Predictions of a model fitted to DFT for materials that may not exist (not simulated directly):

Compound & Symmetry & Theory & Remark & Highest phonon wavenumber at q = 0 (without LO–TO splitting) [1/cm] \\
\hline
GaRhF$_{6}$ & R-3 & ML-r2SCAN meta-GGA & without LO-TO splitting & 618 \\